Task: estimate the ML-r2SCAN+U result for triclinic TiFeCu4O6 (space group P1).
Answer: predicted slope of Eg versus the natural logarithm of volume -0.32 eV

Q: What does ML-r2SCAN give for tetragonal In7Zr2Sc (space group I4/mmm)?
A: The lateral contraction ratio ν is 0.276.

Q: What does ML-r2SCAN give for cubic MgCa3O (space group Pm-3m)?
A: The wavelength at the reflectance minimum is 600 nm.

Task: estimate the ML-r2SCAN+U result for monoclinic AlCuY2O6 (space group P21/c).
Answer: spacing of the two lowest conduction bands in the spin channel of the CBM 0.00 eV

Q: What does ML-r2SCAN+rVV10 give for monoclinic C6H10ClNO (space group C2/c)?
A: The density-of-states mass of conduction electrons is 6.1 m0.

Task: estimate the ML-r2SCAN result for NaLa2NbS6 (space group P21/c).
Answer: density 4.18 g/cm^3

Q: What does ML-r2SCAN give for monoclinic In3Pd2Ba2 (space group C2/m) (remark: probably metallic, and in good metals electrons carry most of the heat)?
A: The amorphous limit of the lattice thermal conductivity is 0.404 W m⁻¹ K⁻¹.

Task: estimate the ML-r2SCAN+rVV10, against HSE06's band edges result for P at the S position (P_S) in tetragonal Ga4In4Mg5S17 (space group I-4).
Answer: deepest defect level measured from the nearest band edge 1.38 eV

Task: estimate the ML-r2SCAN+rVV10 with HSE06 band edges result for Cmc21 Si2N2O (110) on P-4m2 InGaAs2 (100) [zincblende (110)].
Answer: barrier height for electrons going from the substrate to the film 4.04 eV

Task: estimate the ML-r2SCAN result for rhombohedral PdCd2Se (space group R-3m).
Answer: cohesive energy of the solid 2.55 eV/atom

Q: What does ML-r2SCAN+rVV10 give for rhombohedral TlGeTeMoSe4 (space group R3m)?
A: The bulk modulus under hydrostatic loading is 29 GPa.

Q: What does ML-r2SCAN give for Eu2LuBiO6 (space group P21/c)?
A: The predicted lowest direct bandgap is 0.24 eV.

Task: estimate the ML-r2SCAN+rVV10 result for monoclinic MnAg2GeTe3S (space group Cm).
Answer: bulk/shear modulus ratio 3.47

Task: estimate the ML-r2SCAN+rVV10 result for K8Ag2I5Cl5 (space group Pna21).
Answer: net magnetic moment μ 0.000 μ_B/atom

Q: What does ML-r2SCAN+rVV10 shifted to the HSE06 gap give for Rb2LaCrSiTeSe5 (space group P1)?
A: The ideal solar cell efficiency for a 0.5 μm thick absorber with direct absorption only is 18.8 %.

Task: estimate the ML-r2SCAN+rVV10 result for amorphous Sb24As9Ge7Se60 (remark: a learned potential made the glass).
Answer: average bond length 2.544 Å